Estimated by a model fitted to DFT

Q: What does ML-predicted r2SCAN+rVV10 give for tetragonal MnIr(112) covered by tetragonal WSi$_2$(001)?
A: The ideal work of separation (W$_{sep}$) is 4.1 J/m².

Task: estimate the ML-predicted r2SCAN+rVV10 result for hexagonal Be(0001) covered by β′-NbRu(101).
Answer: ideal work of separation (W$_{sep}$) 4.2 J/m²

Task: estimate the ML-predicted r2SCAN+rVV10 result for cubic K$_2$SiF$_6$(111) covered by hexagonal Pt$_2$B(0001) (remark: this method failed a lab check: work of separation).
Answer: ideal work of separation (W$_{sep}$) 0.3 J/m²

Task: estimate the ML-predicted r2SCAN+rVV10 result for cubic MgSe(100) covered by bcc Ta(110) (remark: this method failed a lab check: work of separation).
Answer: ideal work of separation (W$_{sep}$) 1.7 J/m²